Cr-Cu-Al compound Cr4Cu5Al in No. 123; ML-r²SCAN; Fermi-surface rms average of vF: 4.05 ×10⁵ m/s